Estimates, from a fitted model

The ML-estimated band-gap energy of RbS₅Sb₃ (Pnnm) is 1.88 electronvolts at ambient temperature.

The ML-estimated band-gap energy of INdO is 4.53 electronvolts at ambient temperature.

The ML-estimated volume per atom of Rb2AgNi3In8 (C2/c) is 24.7 Å³ at ambient temperature.

The ML-estimated volume per atom of Ge₃NaO₉Ta is 14.63 Å³ at ambient temperature.